Approximate values from a learned model for materials that may not exist:

ML-DFT-r2SCAN gives nickel selenide (Ni3Se8) in R-3 a second-order elastic constant C44 of 40.3 GPa.